Estimated by a model fitted to DFT

1. monoclinic ZrO2, complex of tin substituting for zirconium and the zirconium vacancy: ML-HSE06 binding energy of the -1 complex 0.26 eV
2. β-Ga2O3, Cl_i-H_i pair: ML-predicted HSE06 Fermi-level-dependent binding energy at the host's own trapped hole's level -0.03 eV
3. zinc-blende GaP, Be_Ga-Mo_Ga pair: ML-predicted HSE06 reaction energy gain for Be_Ga(-1) + Mo_Ga(+2) → Be_Ga–Mo_Ga(+1) 0.64 eV
4. bixbyite In2O3, Ca at a site normally held by In as a nearest neighbour of the La_In substitutional defect: ML-estimated HSE06 charge-conserving binding energy for Ca_In(0) + La_In(0) → Ca_In–La_In(0) 0.34 eV
5. cubic BAs, nearest-neighbor pair of hafnium in place of one boron atom and substitutional calcium on the boron sublattice: ML-predicted HSE06 fixed-charge binding energy for Ca_B(-1) + Hf_B(+1) → Ca_B–Hf_B(0) 0.52 eV
6. zinc-blende GaAs, Al occupying one Ga site paired with O on the As sublattice at nearest-neighbour distance: ML-HSE06 energy gain upon Al_Ga(0) + O_As(+1) → Al_Ga–O_As(+1) 0.4 eV
7. bixbyite yttrium sesquioxide, interstitial vanadium atom neighboring B on the Y site: estimated HSE06 binding energy (positive if they attract) (B_Y(0) + vanadium_i(0) → B_Y–vanadium_i(0)) 1.67 eV
8. c-Si, interstitial Cl as a nearest neighbour of an interstitial Cr atom: estimated HSE06 binding energy evaluated at the conduction band's bottom 1.07 eV
9. cuprite Cu2O, complex of arsenic replacing an oxygen atom and interstitial carbon: estimated HSE06 binding energy (positive if they attract) (Fermi level at the conduction band's bottom) -0.11 eV
10. MgO (Fm-3m), Ga_Mg substitution paired with a nickel atom at an interstitial site: ML-predicted HSE06 fixed-charge binding energy (q = +3) -0.76 eV
11. α-quartz SiO2, Nb on Si's site next to Sn on Si's site: ML-estimated HSE06 complex binding energy for total charge +1 0.05 eV
12. zinc-blende InP, Mn on In's site next to P on In's site: surrogate HSE06 binding energy (attraction positive) for Mn_In(-1) + P_In(+1) → Mn_In–P_In(0) 0.55 eV
13. zinc-blende SiGe, Be_i defect immediately neighbouring the B_Si substitutional defect, an ordered alloy: estimated HSE06 energy released by the reaction B_Si(-1) + Be_i(+2) → B_Si–Be_i(+1) 0.97 eV
14. monoclinic HfO2, Ag_Hf-Sc_Hf complex: ML-predicted HSE06 binding energy (positive if they attract) (Fermi level at the conduction band's bottom) -0.49 eV
15. crystalline InGaZnO4, with Ga and Zn ordered in rows, Hf at an In site beside Al at an In site: estimated HSE06 equilibrium binding energy at mid-gap 0.09 eV
16. wurtzite AlN (P63mc), extra C atom between lattice sites and Ge on the Al sublattice side by side: surrogate HSE06 binding energy when E_F lies at the valence band's top -2.65 eV
17. BN (F-43m), one Lu atom in place of a host B atom immediately neighbouring Mo substituting for B: ML-predicted HSE06 complex binding energy, Lu_B(0) + Mo_B(+3) → Lu_B–Mo_B(+3) 0.52 eV
18. rutile TiO2, 1NN complex of a vacancy on the Ti sublattice with Si substituting for Ti: ML-estimated HSE06 binding energy (positive if they attract) (between neutral defects) 0.31 eV
19. Si2N2O (Cmc21), Y on the Si sublattice in the first coordination shell of one Li atom in place of a host Si atom: ML-HSE06 binding energy associated with Li_Si(+1) + Y_Si(+1) → Li_Si–Y_Si(+2) 1.45 eV
20. 2H-WS2 (P63/mmc), complex of an extra H atom between lattice sites and substitutional F on the S site at nearest-neighbour separation: ML-HSE06 binding energy of the pair in charge state 0 1.37 eV
21. zircon-type HfSiO4, Ga_Hf-Y_Si complex: estimated HSE06 reaction energy gain for Ga_Hf(0) + Y_Si(+1) → Ga_Hf–Y_Si(+1) 1.53 eV
22. wurtzite ZnO (P63mc), Al on Zn's site next to Zr on Zn's site: estimated HSE06 neutral-state association energy -0.87 eV
23. bixbyite Sc2O3, first-neighbour pair formed by substitutional Mo on the Sc site and an interstitial H atom: surrogate HSE06 pair binding energy (Mo_Sc(+1) + H_i(-1) → Mo_Sc–H_i(0)) 0.77 eV
24. rutile SnO2, Ge on the Sn site paired with a Zn_Sn substitution: surrogate HSE06 energy released by the reaction Ge_Sn(0) + Zn_Sn(0) → Ge_Sn–Zn_Sn(0) 0.4 eV